| Crystal | Method | Remark | Young–Dupré contact angle [°] |
|---|---|---|---|
| potassium(110)/calcium titanate (001) | ML-r²SCAN+rVV10 | this method failed a lab check | 0 |
| silver(001)/Al-terminated aluminum diboride (10$\bar{1}$4) | ML-r²SCAN+rVV10 | this method failed a lab check | 56 |
| osmium(0001)/pentatitanium trisilicide (10$\bar{1}$0) | ML-r²SCAN+rVV10 | this method failed a lab check | 65 |
| iron(110)/tantalum hemicarbide (0001) | ML-r²SCAN+rVV10 | this method failed a lab check | 26 |
| calcium(111)/sodium tantalate (120) | ML-r²SCAN+rVV10 | this method failed a lab check | 0 |
| In(101) on Ti2N(110) (anti-rutile structure) | ML-r²SCAN+rVV10 | this method failed a lab check | 0 |
| nickel monoaluminide (110)/Mo-terminated strontium molybdate(IV) (001) | ML-r²SCAN+rVV10 | this method failed a lab check | 92 |
| cobalt aluminide (110)/dinickel boride (112) | ML-r²SCAN+rVV10 | this method failed a lab check | 58 |
| nickel(111)/titanium carbide (110) | ML-r²SCAN+rVV10 | this method failed a lab check | 21 |
| titanium aluminide (101)/sodium tantalate (010) | ML-r²SCAN+rVV10 | this method failed a lab check | 122 |
| gallium(010)/quartz-structured germanium dioxide (0001) | ML-r²SCAN+rVV10 | this method failed a lab check | 141 |
| tin(100)/calcium fluoride (110) | ML-r²SCAN+rVV10 | this method failed a lab check | 114 |
| silver(001)/sodium chloride (001) | ML-r²SCAN+rVV10 | this method failed a lab check | 135 |
| tungsten(110)/yttrium oxyfluoride (0001) | ML-r²SCAN+rVV10 | this method failed a lab check | 148 |
| Zn(0001) on Hf-ended HfB2(0001) (aluminium diboride structure) | ML-r²SCAN+rVV10 | this method failed a lab check | 0 |
| magnesium(0001)/sodium fluoride (001) | ML-r²SCAN+rVV10 | this method failed a lab check | 131 |
| aluminum(111)/zinc metatitanate (0001) | ML-r²SCAN+rVV10 | this method failed a lab check | 79 |
| aluminum(111)/Mo-terminated molybdenum monocarbide (0001) | ML-r²SCAN+rVV10 | this method failed a lab check | 0 |
| W(110) on WSi2(001) (molybdenum disilicide structure) | ML-r²SCAN+rVV10 | this method failed a lab check | 75 |
| In(101) on Mo2N(001) (anti-anatase structure) | ML-r²SCAN+rVV10 | this method failed a lab check | 0 |
| vanadium(110)/β-gallia-structured gallium oxide (100) | ML-r²SCAN+rVV10 | this method failed a lab check | 105 |
| nickel monoaluminide (110)/PdCoO$_{2}$(01$\bar{1}$1) | ML-r²SCAN+rVV10 | this method failed a lab check | 74 |
| nickel(111)/molybdenum diboride (10$\bar{1}$4) | ML-r²SCAN+rVV10 | this method failed a lab check | 50 |
| CuZn(110)/calcium zirconate (001) | ML-r²SCAN+rVV10 | this method failed a lab check | 111 |